Predictions of a model fitted to DFT for real and hypothetical materials.

Bi1 Hf1 Nb1 O5 S1 in P2<sub>1</sub>3 by ML-r2SCAN => static k value 26.7
Li1 S3 Ta1 in R3c, S self-interstitial (S<sub>i</sub>), growth conditions most conducive to defect formation by ML-r2SCAN with HSE06 band edges (remark: further charges may be stable) => formation energy with the Fermi level at midgap 1.36 eV
calcite-type calcium carbonate (10−14) covered by molybdenum(110) by ML-r2SCAN+rVV10 (remark: this method failed a lab check) => work of separation W<sub>sep</sub> 0.86 J m⁻²
Al1 Ba2 O6 Te1 in R-3m, missing Te atom (VTe) by ML-r2SCAN with HSE06 band edges (remark: further charges may be stable) => E(0/-) - E<sub>VBM</sub> 0.64 eV